Machine-learning estimates, not calculations

formula	method	remark	work of separation [J/m²]
CuAl(001) (C2/m) with a BaMoO3(100) (Pm-3m) overlayer	ML-estimated r2SCAN+rVV10	-	2.67
Li2Te(110) (Fm-3m) with a HfMo2(111) (Fd-3m) overlayer	ML-estimated r2SCAN+rVV10	this method failed a lab check: work of separation	1.54
TmIn3(111) (Pm-3m) with a RhSi(111) (P213) overlayer	ML-estimated r2SCAN+rVV10	-	3.02
C2/m Hf2Te(100) on Fm-3m HoS(100)	ML-estimated r2SCAN+rVV10	-	1.18
LiB3O5(100) (Pna21) with a NdAlO3(11-20) (R-3c) overlayer	ML-estimated r2SCAN+rVV10	-	1.65
TiO2(100) (P42/mnm) with a KAuO2(011) (Pmmm) overlayer	ML-estimated r2SCAN+rVV10	-	0.73
Fd-3m YRh2(111) on P-3m1 CaMg2Sb2(0001)	ML-estimated r2SCAN+rVV10	this method failed a lab check: work of separation	2.18
ScRh3(110) (Pm-3m) with an In(001) (I4/mmm) overlayer	ML-estimated r2SCAN+rVV10	-	3.37